- cubic Sc2OsRh (Fm-3m), (211) facet: ML-r²SCAN+rVV10 work function Φ 3.69 eV
- amorphous Al36Si27Zr22H15 oxide: ML-r²SCAN+rVV10 (remark: a learned potential made the glass) density ρ 3.41 g/cc
- amorphous Nb13Se31Te56: ML-r²SCAN+rVV10 (remark: a learned potential made the glass) Young's modulus 20.5 GPa
- orthorhombic Ca2Pd4GaSb3 (Immm): ML-DFT (r2SCAN) rigidity modulus 18.9 GPa
- tetragonal Pd2Ag2Sn (P4/mbm), (100) facet: an ML model of the study of adsorption in HSE06+D4 (starting from r²SCAN's structures) adsorption energy of nitrogen from HSE06 with the D4 dispersion correction 1.83 eV
- amorphous Ba50Ca32Si18 oxide: ML-DFT (r2SCAN) (remark: a learned potential made the glass) static dielectric constant 14.5
- triclinic BiAu5S4 (P-1): ML-DFT (r2SCAN) CBM effective mass 0.38 mₑ
- monoclinic NaTaO5 (Cc): ML-DFT (r2SCAN) formation energy from the elements -1.90 eV atom⁻¹
- KTa5O13 (Pbcm), (100) surface, from the bulk band edges: ML-hybrid DFT (HSE06) ionization energy 8.00 eV
- Ag26Te30In11Se33 glass: ML-r²SCAN+rVV10 (remark: a learned potential made the glass) density ρ 6.44 g/cc
- orthorhombic ScAlAg2W4O16 (Cmc21): ML-hybrid DFT (HSE06) (remark: without LO-TO splitting) ω_max(Γ) 1016 cm^-1
- triclinic GaVO4 (P-1), Ga vacancy defect, at the defect's most favorable μ limit: ML-r²SCAN with HSE06 band edges (remark: further charges may be stable) formation energy ΔEf with the Fermi level at the center of the bandgap 3.95 eV
- AcPt2Al5 (P4mm): ML-DFT (r2SCAN) rigidity modulus 55 GPa
- orthorhombic ZnGaAlO4 (Cmcm), (130) facet: ML-DFT (r2SCAN) ionization energy 6.46 eV
- interface between Ti3Pt5 and CdZnTe2 (001): ML-DFT (r2SCAN) interfacial energy per unit area (γ_int) 1.03 J/m²
- YGaGe (P63/mmc), Ge and Ga on each other's sites, charge: 0: ML-DFT (r2SCAN) energy cost of swapping two nearby atoms 0.53 eV
- MoAg6In (P4/mmm): ML-DFT (r2SCAN) incompressibility 109 GPa
- hexagonal Th6In2Sb (P-62m): ML-DFT (r2SCAN) Drude plasma frequency 2.49 eV
- triclinic CuInO(AsO4) (P-1), O vacancy defect, at the defect's most favorable μ limit: ML-r²SCAN with HSE06 band edges (remark: further charges may be stable) formation energy ΔEf with the Fermi level at the center of the bandgap 0.91 eV
- W (110) bonded to NaTaO3 (120): ML-r²SCAN+rVV10 (remark: this method failed a lab check) interfacial work of separation 1.62 J/m²
- β-Al0.75Ga1.25O3/β-Al0.5In0.25Ga1.25O3 heterojunction, strained to β-In0.5Ga1.5O3 (010): an ML model of a dielectric-dependent hybrid + SOC (remark: this method failed a lab check) hole barrier from β-Al0.75Ga1.25O3 into β-Al0.5In0.25Ga1.25O3 -0.04 eV
- tetragonal GeS2 (I4cm): ML-hybrid DFT (HSE06) electronic dielectric constant 4.58
- bilayer of ScAgP2Se6: ML-r²SCAN+rVV10 (remark: this method failed a lab check) work of adhesion 0.253 J/m²
- triclinic BiMnF6 (P-1), (101) facet: ML-r²SCAN+U surface energy 0.28 J/m²